Estimates, from a fitted model

# ML-estimated optical dielectric constant; ML-estimated Debye temperature [kelvin]; ML-estimated band gap [eV]; ML-estimated enthalpy of formation [eV per atom]; ML-estimated thermal conductivity κ [W/(m K)]
RuS1.93O0.03: 13.3 540 1.38 -0.70 17
AsH5: 2.85 210 6.71 0.14 3.5
Bi0.7Sb7.3S8.1: 14.5 210 1.06 -0.27 0.8
SbP (antimony monophosphide): 23.7 250 0.82 -0.04 9
Al0.64In0.13Ga0.207B0.023N: 4.56 710 4.17 -1.20 10
Rb3InSb2 [P21/c, No. 14]: 6.9 140 0.87 -0.50 0.79
Hg3CaNb2O9: 5.0 290 3.15 -2.02 1.1
AsF3 (arsenic(III) fluoride): 2.27 190 6.23 -2.19 1.3
Gd0.02Sc1.98O3 [R-3c, No. 167]: 4.05 680 6.21 -3.97 11
Sr2Li3NbN4 [C2/c, No. 15]: 5.3 430 2.58 -0.99 2.7
Pb1.83Mg0.37Nb1.63O6.39: 5.7 310 3.55 -2.32 1.1
Cd2Si: 17.5 270 0.51 0.02 7.4
BaEr2FeO5 [Pnma, No. 62]: 4.23 370 2.10 -3.21 1.9
TeCl6 [Pnma, No. 62]: 3.44 140 2.74 -0.57 1.1
Sr4Zr3O10: 3.96 530 5.25 -3.59 3.0
Sr2Mg2Fe12O22 [R-3m]: 4.94 510 1.93 -2.03 5.0
NaGeSbTe5: 14.1 150 0.64 -0.29 0.55
Tb2ScNbSiO9: 4.03 480 4.07 -3.54 1.6
Cd3AgPS5.75O0.25: 5.5 220 2.48 -0.58 0.75
Ba3Yb2SO5: 4.17 290 3.32 -3.23 2.3
InB2N3: 4.97 710 3.40 -0.65 13
O3TbY: 3.87 450 5.41 -3.89 3.1
Ag2CdS4Sn [P31, No. 144]: 6.0 200 1.87 -0.43 0.9